However they are worded, all statements below give machine-learned estimates of the named method's results, not calculations or measurements. Some random noise has been added.

With exchange and correlation described by ML-HSE06, the pair binding energy for a defect pair in silicon with one Br atom in place of a host Si atom next to a substitutional Sn atom (remark: all defects neutral) is 0.5 eV.
If you need the dopant segregation energy (best interface site relative to the semiconductor interior, negative if the interface is preferred) for amorphous Tm0.9Zn0.1O1.45 on Ge(001) with a single Au interstitial at the interface (remark: an idealized interface; a learned potential made the glass), ML-r2SCAN gives -3.2 eV.
Q: What is the ML-r2SCAN interface segregation energy (referenced to the dopant inside the semiconductor, negative if the best interface site attracts it) for substitutional B on the Si site at the Si(001) face beneath a layer of Nb (bcc) (remark: an idealized interface)? A: -1.00 eV.
We consider the nearest-neighbour pair of an extra F atom between lattice sites and interstitial Au in germanium, for which the ML-HSE06 binding energy (separated minus paired, all defects neutral) is 1.47 eV.
The pair binding energy (neutral charge states, negative if unbound) obtained with ML-HSE06 for the nearest-neighbour configuration of a single vanadium atom replacing Si and the Ru_i defect in SiGe, ordered as zinc blende (the real alloy is random) is 1.4 eV.
In this work, the work of separation after relaxation for a layer of Cr(110) on a substrate of anti-CdI2-type Ta2C(01-11) with a sheet density of 8.0e14 H atoms per cm² sandwiched between them (remark: not checked against measurements) at the ML-r2SCAN level is about 3.42 J/m2.
Here the complex binding energy (sum of the two neutral formation energies minus that of the neutral pair) for C at a site normally held by S and a single Hf adatom on neighbouring sites in monolayer WS2 is given by ML-HSE06 as about 3.16 eV.
If you need the interface segregation energy (lowest-energy interface site minus semiconductor bulk site) for an extra Zr atom between lattice sites at the interface of Si(110) with an overlayer of BaGe6 (relaxed from COD 4341768) (remark: an idealized interface), ML-r2SCAN gives -1.27 eV.
The table lists the ML-HSE06 pair stabilization energy (energy saved by combining two neutral defects into a neutral complex) for a complex of the Te-on-O substitution and P at a site normally held by O at nearest-neighbour separation in hexagonal La2O3 as -0.56 eV.
The table lists the ML-r2SCAN dopant segregation energy (best interface site relative to the semiconductor interior, negative if the interface is preferred) for an interface between V (bcc) and Si(110) containing the Li interstitial (remark: an idealized interface) as -0.37 eV.
With exchange and correlation described by ML-HSE06, the pair dissociation energy (energy needed to split the neutral pair into isolated neutral defects) for the first-neighbour pair formed by the Br-on-O substitution and substitutional Y on the Al site in θ-Al2O3 is 0.22 eV.
Estimated energy of segregation (dopant at the optimal interface site minus dopant in the semiconductor) for Mg at a site normally held by Si at the plane of contact between Cu and Si(111) (remark: an idealized interface) (ML-r2SCAN): -2.9 eV.
Note that the ML-r2SCAN+rVV10 relaxed work of separation for the Ag(001)/Si-ended V3Si(111) (A15 structure) boundary decorated with 0.43 ML of C (remark: this method has passed no lab check, and failed one on pairs that react) is about 1.9 J/m².
Modelling the product of B at an interstitial site falling into the P vacancy in InP with ML-HSE06, one finds that the neutral-pair binding energy is 3.3 eV.
